Approximate values from a learned model (not calculations).

Task: estimate the ML-r²SCAN+rVV10 result for Ba3In4Bi4 [Immm].
Answer: interband imaginary permittivity ε″ at 0.5 eV 38

Task: estimate the ML-r²SCAN result for Zn3Sn2P10Pd [P-6, no. 174].
Answer: interband imaginary permittivity ε″ at 0.5 eV 5

Q: What does ML-r²SCAN give for LaAu2Zn3 [P6/mmm, no. 191]?
A: The interband imaginary permittivity ε″ at 0.5 eV is 75.

Q: What does ML-r²SCAN give for LuHf6NiSn8 [P6/mmm, no. 191]?
A: The interband imaginary permittivity ε″ at 0.5 eV is 59.

Q: What does ML-r²SCAN+U give for SrNbGe2Y8 [Cm, no. 8]?
A: The interband imaginary permittivity ε″ at 0.5 eV is 46.

Task: estimate the ML-r²SCAN result for Cu2Sn7As5PN3 [C2, no. 5].
Answer: interband imaginary permittivity ε″ at 0.5 eV 6

Task: estimate the ML-r²SCAN result for Ba2Sr5Ca17Zn6 [Cmmm].
Answer: interband imaginary permittivity ε″ at 0.5 eV 83

Q: What does ML-r²SCAN give for Ba4LaSn3O12 [Im-3m, no. 229]?
A: The interband imaginary permittivity ε″ at 0.5 eV is 2.5.